Output of a DFT surrogate for real and hypothetical materials (not calculations):

Within an ML model of a learned potential, Ge13As23Sb7Te57 glass is found to have a mass density of 5.39 g/cm³.